Compound	Symmetry	System	Theory	Percentage contribution of four-phonon processes to the scattering of heat-carrying phonons
AgO₇P₂Sc	C2, no. 5	temp. 300 K	ML-r2SCAN meta-GGA	22.0
AsPSiZn	Cc, no. 9	temp. 300 K	ML-r2SCAN meta-GGA	6.3
Ba₂HfS₂Te₂	I4/mmm, no. 139	temp. 300 K	ML-r2SCAN+rVV10	11.8
Mg₉S₂Se₅Te₂	Pmn2₁, no. 31	temp. 300 K	ML-r2SCAN+rVV10	11.2
BrCaFeO₂	C2/m, no. 12	temp. 300 K	ML-r2SCAN+U	10.7
CaAl2Te4	I-4	at 300 K	ML-r2SCAN+rVV10	16.5
ZrSn2O4	P21/c	at 300 K	ML-r2SCAN meta-GGA	6.7
Be₂GeO₇Tb₂	P4̄2₁m, no. 113	temp. 300 K	ML-r2SCAN meta-GGA	5.47
GaInTe₃	Cmc2₁, no. 36	temp. 300 K	ML-r2SCAN+rVV10	8.5
BaO₈Si₂Sr₂Zn	Cmc2₁, no. 36	temp. 300 K	ML-r2SCAN meta-GGA	11.9
FeHf₂PdSb₂	I4̄2d, no. 122	temp. 300 K	ML-r2SCAN meta-GGA	2.93
Na2CdO2	I4/mmm	at 300 K	ML-r2SCAN meta-GGA	12.3